Immm Ti3B4(001) on P6/mmm LaGa2(10-11), fit 4 by ML-r2SCAN+rVV10 (remark: this method failed a lab check) → ideal work of separation (W_sep) 2.3 J/m²
tetragonal NiF₂(100)/cubic RbI(100) interface by ML-r2SCAN+rVV10 (remark: this method failed a lab check) → ideal work of separation (W_sep) 0.4 J/m²
orthorhombic CsO(011)/tetragonal AgAuF₄(100) interface by ML-r2SCAN+rVV10 (remark: this method failed a lab check) → ideal work of separation (W_sep) 0.8 J/m²
P21/c MoO2(100) on R-3m LaSb5O12(10-14) by ML-r2SCAN+rVV10 (remark: this method failed a lab check) → ideal work of separation (W_sep) 1.4 J/m²
I4/mmm In(110) on Pbcn BiVO4(010) by ML-r2SCAN+rVV10 (remark: this method failed a lab check) → ideal work of separation (W_sep) 0.5 J/m²
bcc Li(100)/tetragonal TeO₂(101) interface by ML-r2SCAN+rVV10 (remark: this method failed a lab check) → ideal work of separation (W_sep) 3.7 J/m²
tetragonal SnO₂(110)/rutile RuO₂(100) interface by ML-r2SCAN+rVV10 (remark: this method failed a lab check) → ideal work of separation (W_sep) 1.7 J/m²
hexagonal V₂AlC(0001)/cubic Si(100) interface, lattice match 2 by ML-r2SCAN+rVV10 (remark: this method failed a lab check) → ideal work of separation (W_sep) 4.0 J/m²
tetragonal Bi₂O₂Se(103)/cubic PrB₆(111) interface by ML-r2SCAN+rVV10 (remark: this method failed a lab check) → ideal work of separation (W_sep) 1.1 J/m²
cubic SrZrO₃(100)/orthorhombic BaPd(010) interface by ML-r2SCAN+rVV10 (remark: this method failed a lab check) → ideal work of separation (W_sep) 1.4 J/m²
rhombohedral Bi(0001)/tetragonal Zr₃Ge(110) interface by ML-r2SCAN+rVV10 (remark: this method failed a lab check) → ideal work of separation (W_sep) 2.4 J/m²
fcc Au(111)/orthorhombic Bi₂TeO₆(010) interface by ML-r2SCAN+rVV10 (remark: this method failed a lab check) → ideal work of separation (W_sep) 1.0 J/m²
tetragonal PtS(101)/zinc-blende ZnTe(110) interface by ML-r2SCAN+rVV10 (remark: this method failed a lab check) → ideal work of separation (W_sep) 0.7 J/m²
hcp Er(0001)/orthorhombic Ag₅SbS₄(010) interface by ML-r2SCAN+rVV10 (remark: this method failed a lab check) → ideal work of separation (W_sep) 3.2 J/m²
cubic YMg(100)/cubic Cu₃NbS₄(110) interface by ML-r2SCAN+rVV10 (remark: this method failed a lab check) → ideal work of separation (W_sep) 2.6 J/m²
hexagonal Be(0001)/trigonal BaMg₂Sb₂(0001) interface by ML-r2SCAN+rVV10 (remark: this method failed a lab check) → ideal work of separation (W_sep) 1.0 J/m²